The numbers that follow are not calculations or measurements: all are machine-learned estimates of what the specified method would give. Some random noise has been added.

Using ML-estimated r2SCAN, we find that the relaxed film-substrate work of separation for the Ni(001)/Pd-ended delafossite-type PdCoO2(0001) boundary decorated with B impurities at 1.1e15 cm⁻² (remark: not checked against measurements) is about 4.8 J/m².
In this work, the segregation energy per dopant atom for a single Ti interstitial at the interface of La5Si3 (relaxed from COD 1531377) on Ge(111) (remark: an idealized interface) at the ML-estimated r2SCAN level is -1.7 eV.
For a film of K(110) on MnP-type PtSi(210) with 5.5 atoms of Ti per square nanometre at the interface (remark: this method has passed no lab check, and failed one on pairs that react), ML-estimated r2SCAN+rVV10 gives the relaxed interfacial work of separation as 1.0 J/m2.
Checked the ML-estimated HSE06 full dissociation energy (cost of separating the cluster into a vacancy and individual dopants, all neutral) for a vacant site bordered by two Al and two C in substitutional positions in Si and got 2.76 eV.
The predicted segregation energy per atom (most stable interface position minus a position inside the semiconductor) for amorphous Al0.6Hf0.4O1.7 on SiGe(001) with substitutional Sn at the interface (remark: an idealized interface; a learned potential made the glass), using ML-estimated r2SCAN, is -0.20 eV.
Evaluating the neutral binding energy (referenced to the two isolated neutral defects, positive if pairing is favoured) for the nearest-neighbour pair of Bi on the O sublattice and N at an interstitial site in La2O3 with ML-estimated HSE06 gives 0.85 eV.
With the ML-estimated HSE06 functional, the trapping energy (energy released when the neutral cluster binds one more neutral interstitial) for the complex formed when the Ti_i defect joins the vacancy-dopant cluster SV in germanium works out to 3.1 eV.
The ML-estimated HSE06 functional places the pair binding energy (neutral charge states, negative if unbound) for a defect pair in Si with the Mo interstitial next to the W interstitial at 0.8 eV.
